Surrogate-model predictions

Calculations on a substitutional calcium impurity at the hafnium site paired with a substitutional lanthanum impurity at the zirconium site in ordered Hf0.5Zr0.5O2 (Pc) (an ordered alloy) with estimated HSE06 yield an association energy for Ca_{Hf}[0] + La_{Zr}[1+] -> (Ca_{Hf}-La_{Zr})[1+] (energy released on pairing) of 0.8 eV.
Calculations on a substitutional phosphorus impurity at the nitrogen site paired with a substitutional titanium impurity at the silicon site in beta-silicon nitride with ML-predicted HSE06 (remark: shallow levels aren't counted) yield an E(2+/1+) - E_VBM of 0.93 eV.
Calculations on diffusion of interstitial nickel in tetragonal strontium titanate (I4/mcm) (q=+3) with ML-estimated HSE06 yield a migration barrier of 2.19 eV.
Calculations on a substitutional iron impurity at the boron site paired with a vacancy on the boron sublattice in cubic boron arsenide (F-43m) with surrogate HSE06 (remark: shallow levels aren't counted) yield an E(1−/2−) - E_VBM of 1.06 eV.
Calculations on K on Sc's site next to interstitial O in cubic Sc2O3 (Ia-3) with ML-estimated HSE06 (remark: shallow levels aren't counted) yield an E(2−/4−) - E_VBM of 2.93 eV.
With estimated HSE06, we obtain for the iron interstitial paired with the manganese interstitial in CuAu-type In0.5Ga0.5As (an ordered alloy) an association energy for E_F at midgap (energy released on pairing) of 0.28 eV.
With ML-estimated HSE06, we obtain for a substitutional zirconium impurity at the hafnium site paired with the beryllium interstitial in o-hafnium oxide (Pca2_1) an association energy for Zr_{Hf}[0] + Be_{i}[0] -> (Zr_{Hf}-Be_{i})[0] (energy released on pairing) of 0.1 eV.
With surrogate HSE06, we obtain for the copper interstitial paired with the potassium interstitial in 2H-tungsten diselenide (remark: shallow levels aren't counted) an E(1+/0) - E_VBM of 1.35 eV.
Calculations on diffusion of interstitial bromine in wurtzite beryllium oxide (P6_3mc) (q=+1) with ML-r2SCAN yield a migration barrier of 1.18 eV.
With surrogate HSE06, we obtain for interstitial F next to interstitial N in alpha-Al2O3 (R-3c) an association energy for F_{i}[0] + N_{i}[2+] -> (F_{i}-N_{i})[2+] (energy released on pairing) of 1.41 eV.
Calculations on a substitutional sodium impurity at the aluminum site paired with a vacancy on the nitrogen sublattice in wurtzite aluminum nitride with estimated HSE06 yield an association energy for Na_{Al}[1−] + V_{N}[1+] -> (Na_{Al}-V_{N})[0] (energy released on pairing) of 3.02 eV.
With estimated HSE06, we obtain for a substitutional oxygen impurity at the phosphorus site paired with a substitutional silicon impurity at the phosphorus site in cubic indium phosphide (F-43m) an association energy for neutral defects (energy released on pairing) of 1.56 eV.
Calculations on a substitutional iron impurity at the gallium site paired with a substitutional manganese impurity at the gallium site in hexagonal gallium nitride with ML-estimated HSE06 yield an association energy for Fe_{Ga}[0] + Mn_{Ga}[2+] -> (Fe_{Ga}-Mn_{Ga})[2+] (energy released on pairing) of 0.06 eV.
Calculations on diffusion of interstitial tantalum in zinc-blende gallium phosphide (F-43m) (q=+4) with surrogate r2SCAN yield a migration barrier of 2.02 eV.
Calculations on diffusion of interstitial iodine in bixbyite indium oxide (Ia-3) (q=+1) with ML-r2SCAN yield a migration barrier of 1.2 eV.
With ML-predicted HSE06, we obtain for Mg on Mo's site next to a vacancy of S in 2H-MoS2 (P63/mmc) (remark: shallow levels aren't counted) an E(0/1−) - E_VBM of 0.57 eV.
Calculations on Mg on Zn's site next to N on S's site in zinc-blende ZnS (F-43m) with ML-predicted HSE06 yield an association energy for Mg_{Zn}[0] + N_{S}[1−] -> (Mg_{Zn}-N_{S})[1−] (energy released on pairing) of 0.34 eV.
With estimated HSE06, we obtain for a substitutional germanium impurity at the aluminum site paired with a vacancy on the lanthanum sublattice in rhombohedral lanthanum aluminate (R-3c) (remark: shallow levels aren't counted) an E_CBM - E(2+/1+) of 5.13 eV.
With ML-predicted HSE06, we obtain for a substitutional fluorine impurity at the oxygen site paired with a substitutional zinc impurity at the zirconium site in monoclinic zirconia (P2_1/c) an association energy for F_{O}[1+] + Zn_{Zr}[0] -> (F_{O}-Zn_{Zr})[1+] (energy released on pairing) of 0.45 eV.
Calculations on a substitutional silicon impurity at the oxygen site paired with a vacancy on the tin sublattice in rutile tin dioxide with ML-HSE06 yield an association energy for Si_{O}[5+] + V_{Sn}[0] -> (Si_{O}-V_{Sn})[5+] (energy released on pairing) of 7.44 eV.
Calculations on a substitutional platinum atom paired with a substitutional silicon atom in diamond (carbon) with ML-predicted HSE06 (remark: shallow levels aren't counted) yield an E_CBM - E(1−/2−) of 1.03 eV.
With ML-predicted HSE06, we obtain for the manganese interstitial paired with the nitrogen interstitial in diamond cubic silicon (Fd-3m) an association energy for E_F at the CBM (energy released on pairing) of 2.19 eV.
Calculations on a substitutional sulfur atom paired with the oxygen interstitial in diamond-cubic germanium (Fd-3m) with ML-predicted HSE06 (remark: shallow levels aren't counted) yield an E(2+/1+) - E_VBM of 0.28 eV.
Calculations on a substitutional sulfur impurity at the oxygen site paired with the nitrogen interstitial in β-gallium oxide with ML-estimated HSE06 yield an association energy for neutral defects (energy released on pairing) of -0.12 eV.
With estimated HSE06, we obtain for a substitutional phosphorus impurity at the silicon site paired with a substitutional selenium impurity at the silicon site in 4H-silicon carbide an association energy for neutral defects (energy released on pairing) of 0.47 eV.
Calculations on a substitutional iron impurity at the silicon site paired with the hydrogen interstitial in hafnon (hafnium silicate) with estimated HSE06 (remark: shallow levels aren't counted) yield an E(2+/1+) - E_VBM of 0.5 eV.
With ML-estimated HSE06, we obtain for migration of the Ca_{Ti}–V_{Ti} pair in anatase titanium dioxide (I4_1/amd) (q=-6) a migration barrier of 2.3 eV.
With ML-predicted HSE06, we obtain for a substitutional carbon impurity at the silicon site paired with a substitutional phosphorus impurity at the oxygen site in quartz (silica) (P3_221) an association energy for E_F at the VBM (energy released on pairing) of 3.27 eV.
Calculations on a substitutional cadmium impurity at the gallium site paired with a vacancy on the arsenic sublattice in zinc-blende gallium arsenide (F-43m) with ML-predicted HSE06 (remark: shallow levels aren't counted) yield an E(2+/0) - E_VBM of 0.17 eV.
Calculations on a substitutional nitrogen impurity at the silicon site paired with a substitutional antimony impurity at the silicon site in zinc-blende Si0.5Ge0.5 (an ordered alloy) with surrogate HSE06 yield an association energy for E_F at midgap (energy released on pairing) of 0.44 eV.
With surrogate HSE06, we obtain for a substitutional aluminum impurity at the zinc site paired with a substitutional fluorine impurity at the tellurium site in cubic zinc telluride an association energy for neutral defects (energy released on pairing) of 1.72 eV.
Calculations on migration of the Ge_{Zn}–V_{Zn} pair in zinc-blende ZnSe (F-43m) (q=0) with surrogate HSE06 yield a migration barrier of 1.78 eV.